Output of a DFT surrogate for real and hypothetical materials:

Calculations on Ba2Ti7O16 (barium titanium oxide) [R-3, #148] with ML-DFT-r2SCAN yield a K0 of 186 GPa.